Estimates, from a fitted model

For each compound: ML-estimated band gap [eV]; ML-estimated Debye temperature [K]
Na2MgV4S12 is 1.18 270
Er(N3)Cl is 4.05 290
NaH3(SO3)2 is 6.66 340
Na3SmSb2 is 0.73 240
TbAg5W4O16 is 2.99 240
Hg0.2Mg0.8Te is 1.83 170
Cs3Ta2AsSe11 is 1.48 140
Au2Ag2Bi2S3Cl8 is 1.85 140